{"formula": "hexagonal Ge₈MgNiTi₃", "sg": "P6₂22, no. 180", "xc": "ML-r2SCAN, quasi-harmonic to first order", "average linear CTE at 300 K (r2SCAN) [×10⁻⁶ K⁻¹]": 14}
{"formula": "monoclinic K₃O₆RhSr₂", "sg": "C2/m, no. 12", "xc": "ML-DFT-r2SCAN", "CBM effective mass [m_0]": 16}